Surrogate-model predictions

Task: estimate the estimated r²SCAN+rVV10 result for I-4 Ni3P(110) on Fd-3m TiW(110) [bcc (110)].
Answer: ideal work of separation 4.26 J m-2

Q: What does estimated r²SCAN+rVV10 give for Cmcm VB(010) on R-3m TlBiTe2(10-14) (remark: this method failed a lab check: work of separation)?
A: The ideal work of separation is 2.44 J m-2.

Q: What does estimated r²SCAN+rVV10 give for the BaZrN2(001)/TmOI(001) interface?
A: The ideal work of separation is 0.41 J m-2.

Task: estimate the estimated r²SCAN+rVV10 result for Fd-3m LaRh2(100) on Fd-3m LuIr2(100).
Answer: ideal work of separation 4.57 J m-2